ML-r²SCAN+rVV10 predicts that the (10-1) facet of MnO2 (space group C2/c) has an E_vac − E_VBM of 7.17 eV. ML-r²SCAN+U predicts that Ra4Ni4CrO3(PO4)(P2O7)3 (space group P1) has a heat of formation of -2.53 eV/atom.